## PtGe deposited on SiGe(001)
ML-r2SCAN results
interface energy per unit area: 0.55 J/m^2

## ScSnPtGa in F-43m
ML-r2SCAN results
G: 19.1 GPa

## Ca₂Sr₂Li₂Ge₂Te₄S₃ in Cm, No. 8
ML-HSE06 results
predicted Eg: 1.65 eV

## In₂AuPd₆ in C2/m, No. 12, (1 1 -1) facet
ML-RPBE results
DFT (RPBE) adsorption energy for O*: 1.65 eV

## amorphous SiO₂/HfO₂ gate stack with 50% Be–50% Sn oxide dipole layer
ML-r2SCAN results
remark: a learned potential made the glass; this method failed a lab check; the HfO2 is largely crystalline
Vth shift: 0.024 V

## 1L-PdS₂/Nb(110) interface
ML-r2SCAN+rVV10 results
unrelaxed interfacial cleavage energy: 6.21 J/m^2

## HfO₂(111) (P2₁/c)/Cu₂CdSnS₄(001) (I-42m) interface
ML-r2SCAN+rVV10 with HSE06 band edges results
VBM of HfO₂ relative to Cu₂CdSnS₄: -2.90 eV

## cesium magnesium iodide (CsMgI₃) in P6₃/mmc, No. 194, Mg_Cs center
ML-r2SCAN+rVV10 with HSE06 band edges results
remark: further charges may be stable
transition level ε(0/-) measured from the VBM: 2.97 eV

## Zn5Bi3O12 in P-1
ML-r2SCAN results
bulk modulus K: 126 GPa

## junction between β-(LuₓGa₁₋ₓ)₂O₃ (x = 0.75) and β-AlInₓGa₁₋ₓO₃ (x = 0.25), (010) orientation, at the in-plane lattice constant of β-Ga₂O₃
an ML model of a dielectric-dependent hybrid+SOC results
remark: this method failed a lab check
VBM of β-Lu₁.₅Ga₀.₅O₃ relative to β-AlIn₀.₂₅Ga₀.₇₅O₃: 0.63 eV

## RbMnS₂O₈ in C2/m, No. 12
ML-r2SCAN+U results
remark: without LO-TO splitting
highest Γ-point phonon frequency: 1281 cm⁻¹

## BaAl₅CuSb₃Pd₆ in Pm, No. 6, V_Al× center, at the Al-rich extreme
ML-r2SCAN results
defect formation energy: 1.69 eV